# Estimates from a network trained on simulations for materials that may not exist

| formula | method | remark | result |
|---|---|---|---|
| SrHf0.75Ge0.25O3/CaZrO3 on Ba0.5Sr0.5HfO3(001) | an ML model of a dielectric-dependent hybrid with spin–orbit coupling | this method failed a lab check | valence band offset Ev(SrHf₀.₇₅Ge₀.₂₅O₃) − Ev(CaZrO₃) 0.03 eV |
| Ba₀.₅Pb₀.₅Hf₀.₇₅Ge₀.₂₅O₃–YInO₃ heterointerface, strained to K₀.₅Na₀.₅TaO₃ (001) | an ML model of a dielectric-dependent hybrid with spin–orbit coupling | this method failed a lab check | valence band offset Ev(Ba₀.₅Pb₀.₅Hf₀.₇₅Ge₀.₂₅O₃) − Ev(YInO₃) 0.31 eV |
| NaTaO3/LaAlO3 on LSAT(001) | an ML model of a dielectric-dependent hybrid with spin–orbit coupling | this method failed a lab check | valence band offset Ev(NaTaO₃) − Ev(LaAlO₃) -0.32 eV |
| β-Al₁.₅In₀.₅O₃–β-Ga₂O₃ heterointerface, strained to β-Al₀.₂₅In₀.₂₅Ga₁.₅O₃ (−201) | an ML model of a dielectric-dependent hybrid with spin–orbit coupling | this method failed a lab check | valence band offset Ev(β-Al₁.₅In₀.₅O₃) − Ev(β-Ga₂O₃) -0.11 eV |
| β-Al₀.₅In₀.₅GaO₃–β-Al₀.₅Ga₁.₅O₃ heterointerface, strained to β-AlGaO₃ (−201) | an ML model of a dielectric-dependent hybrid with spin–orbit coupling | this method failed a lab check | valence band offset Ev(β-Al₀.₅In₀.₅GaO₃) − Ev(β-Al₀.₅Ga₁.₅O₃) 0.51 eV |
| SrZr₀.₂₅Hf₀.₇₅O₃–SrHfO₃ heterointerface, strained to BaZr₀.₂₅Ge₀.₇₅O₃ (001) | an ML model of a dielectric-dependent hybrid with spin–orbit coupling | this method failed a lab check | valence band offset Ev(SrZr₀.₂₅Hf₀.₇₅O₃) − Ev(SrHfO₃) 0.01 eV |
| K0.5Na0.5NbO3/Sr0.5Pb0.5TiO3 on SrTiO3(001) | an ML model of a dielectric-dependent hybrid with spin–orbit coupling | this method failed a lab check | valence band offset Ev(K₀.₅Na₀.₅NbO₃) − Ev(Sr₀.₅Pb₀.₅TiO₃) -1.15 eV |
| β-Al₀.₂₅Ga₁.₇₅O₃–β-Ga₂O₃ heterointerface, strained to β-Al₀.₇₅In₀.₂₅GaO₃ (001) | an ML model of a dielectric-dependent hybrid with spin–orbit coupling | this method failed a lab check | valence band offset Ev(β-Al₀.₂₅Ga₁.₇₅O₃) − Ev(β-Ga₂O₃) 0.00 eV |
| NaTa0.25Sb0.75O3/BaZr0.75Hf0.25O3 on PbZr0.5Hf0.5O3(001) | an ML model of a dielectric-dependent hybrid with spin–orbit coupling | this method failed a lab check | valence band offset Ev(NaTa₀.₂₅Sb₀.₇₅O₃) − Ev(BaZr₀.₇₅Hf₀.₂₅O₃) 0.05 eV |
| β-Al₀.₂₅In₀.₅Ga₁.₂₅O₃–β-InYTe₃ heterointerface, strained to β-Ga₂O₃ (001) | an ML model of a dielectric-dependent hybrid with spin–orbit coupling | this method failed a lab check | valence band offset Ev(β-Al₀.₂₅In₀.₅Ga₁.₂₅O₃) − Ev(β-InYTe₃) -0.64 eV |
| CaSn₀.₂₅Ti₀.₇₅O₃–KNbO₃ heterointerface, strained to SrTiO₃ (001) | an ML model of a dielectric-dependent hybrid with spin–orbit coupling | this method failed a lab check | valence band offset Ev(CaSn₀.₂₅Ti₀.₇₅O₃) − Ev(KNbO₃) -0.19 eV |
| β-Al₀.₅In₀.₅GaO₃–β-Al₁.₅Ga₀.₅O₃ heterointerface, strained to β-Al₀.₇₅In₀.₅Ga₀.₇₅O₃ (−201) | an ML model of a dielectric-dependent hybrid with spin–orbit coupling | this method failed a lab check | valence band offset Ev(β-Al₀.₅In₀.₅GaO₃) − Ev(β-Al₁.₅Ga₀.₅O₃) 0.66 eV |
| β-Al₀.₂₅Ga₁.₇₅O₃–β-Al₀.₂₅In₀.₅Ga₁.₂₅O₃ heterointerface, strained to β-Ga₂O₃ (−201) | an ML model of a dielectric-dependent hybrid with spin–orbit coupling | this method failed a lab check | valence band offset Ev(β-Al₀.₂₅Ga₁.₇₅O₃) − Ev(β-Al₀.₂₅In₀.₅Ga₁.₂₅O₃) -0.39 eV |
| NaNbO₃–LaScO₃ heterointerface, strained to Ba₀.₅Ca₀.₅ZrO₃ (001) | an ML model of a dielectric-dependent hybrid with spin–orbit coupling | this method failed a lab check | valence band offset Ev(NaNbO₃) − Ev(LaScO₃) 0.36 eV |
| Sr₀.₅Ca₀.₅HfO₃–KTa₀.₅Sb₀.₅O₃ heterointerface, strained to SrGeO₃ (001) | an ML model of a dielectric-dependent hybrid with spin–orbit coupling | this method failed a lab check | valence band offset Ev(Sr₀.₅Ca₀.₅HfO₃) − Ev(KTa₀.₅Sb₀.₅O₃) 0.46 eV |
| β-Al₀.₂₅In₀.₅Ga₁.₂₅O₃–β-AlGaO₃ heterointerface, strained to β-In₀.₂₅Ga₁.₇₅O₃ (−201) | an ML model of a dielectric-dependent hybrid with spin–orbit coupling | this method failed a lab check | valence band offset Ev(β-Al₀.₂₅In₀.₅Ga₁.₂₅O₃) − Ev(β-AlGaO₃) 0.41 eV |